| Compound | Space group | Theory | Shear modulus μ [GPa] |
|---|---|---|---|
| H2Si2O3 | P321 | ML-r2SCAN meta-GGA | 9.7 |
| Fr2Zn5AgS4F7 | R-3 | ML-r2SCAN meta-GGA | 16.9 |